A fitted model's guesses for known or invented materials:

When Mo2 Sc1 Se13 Sr6 Zn3 [P-1, no. 2] is calculated with ML-r²SCAN+rVV10, the mean lattice thermal conductivity with one isotope of each element at 300 K by the Boltzmann equation in r2SCAN is 1.29 W/(m K).
When Ga2 S2 Te1 [I4_1md, no. 109] (evaluated at temperature T = 300 K) is calculated with ML-DFT (r2SCAN), the isotopically pure lattice thermal conductivity is 4.6 W/(m K).
When lanthanum nickel manganite (La2NiMnO6) [R-3, no. 148] (evaluated at temperature T = 300 K) is calculated with ML-r²SCAN+U, the isotopically pure lattice thermal conductivity is 2.51 W/(m K).
We ran ML-r²SCAN+rVV10 on As1 Cd1 Ga2 Sb3 [P-1, no. 2] and found that its mean lattice thermal conductivity with one isotope of each element at 300 K by the Boltzmann equation in r2SCAN is 4.1 W/(m K).
When Ba10 Hg1 Sm6 Te19 [Cm, no. 8] (temperature: 300) is calculated with ML-DFT (r2SCAN), the mean lattice thermal conductivity with one isotope of each element at 300 K by the Boltzmann equation in r2SCAN is 1.07 W/(m K).
We ran ML-DFT (r2SCAN) on In2TeSe [P213] (at 300 K) and found that its isotopically pure lattice thermal conductivity is 1.25 W/(m K).
When Ca2 S4 Sn1 [Pnma, no. 62] is calculated with ML-r²SCAN+rVV10, the mean lattice thermal conductivity with one isotope of each element at 300 K by the Boltzmann equation in r2SCAN is 3.6 W/(m K).
When Cu1 Rb1 S3 Ti1 [P2_1/m, no. 11] is calculated with ML-r²SCAN+rVV10, the mean lattice thermal conductivity with one isotope of each element at 300 K by the Boltzmann equation in r2SCAN is 2.13 W/(m K).
We ran ML-DFT (r2SCAN) on K2 Mg1 Te2 [Ibam, no. 72] and found that its mean lattice thermal conductivity with one isotope of each element at 300 K by the Boltzmann equation in r2SCAN is 0.98 W/(m K).
We ran ML-r²SCAN+rVV10 on Cd6 Hg3 Se8 Te5 W2 [Cmc2_1, no. 36] and found that its mean lattice thermal conductivity with one isotope of each element at 300 K by the Boltzmann equation in r2SCAN is 0.57 W/(m K).
We ran ML-r²SCAN+rVV10 on In2 N4 Si1 Zn1 [Cm, no. 8] and found that its mean lattice thermal conductivity with one isotope of each element at 300 K by the Boltzmann equation in r2SCAN is 25.1 W/(m K).
We ran ML-r²SCAN+rVV10 on ordered In0.2Al0.8Sb [I-4, no. 82] and found that its mean lattice thermal conductivity with one isotope of each element at 300 K by the Boltzmann equation in r2SCAN is 20.6 W/(m K).